ML-r2SCAN+rVV10 gives Cs$_3$Sb$_2$MoHS$_4$O$_4$ (No. 164) a second-order elastic constant C$_{12}$ of 28 GPa. ML-r2SCAN+rVV10 predicts that C$_{14}$H$_{24}$F$_4$N$_4$Hf (No. 2) has a second-order elastic constant C$_{12}$ of 9 GPa. ML-DFT (r2SCAN) gives Ca$_2$MgPt$_3$Zn$_4$ (No. 115) a second-order elastic constant C$_{12}$ of 68 GPa. ML-DFT (r2SCAN) predicts that Cu$_6$VWSe$_8$ (No. 216) has a second-order elastic constant C$_{12}$ of 23 GPa. ML-DFT (r2SCAN) gives Ta35Zn7MoW7 (P6/mmm) a second-order elastic constant C$_{12}$ of 157 GPa. ML-r2SCAN+rVV10 predicts that C18H20P4O4 (Pbca) has a second-order elastic constant C$_{12}$ of 6 GPa. ML-DFT (r2SCAN) gives Cr$_2$Ta$_2$Ir (No. 139) a second-order elastic constant C$_{12}$ of 183 GPa. ML-DFT (r2SCAN) gives ordered Ba$_{0.4}$Ca$_{0.6}$NiSi (No. 187) a second-order elastic constant C$_{12}$ of 55 GPa. ML-DFT (r2SCAN) predicts that DyTl$_3$Co$_2$Bi$_4$ (No. 225) has a second-order elastic constant C$_{12}$ of 33 GPa. ML-DFT (r2SCAN) gives Ti$_{18}$ZnAs$_3$C$_7$S$_3$ (No. 1) a second-order elastic constant C$_{12}$ of 105 GPa. ML-r2SCAN+rVV10 gives ordered YSb$_{0.75}$As$_{0.25}$ (No. 65) a second-order elastic constant C$_{12}$ of 21 GPa. ML-DFT (r2SCAN) gives CuNiSeS (No. 160) a second-order elastic constant C$_{12}$ of 64 GPa.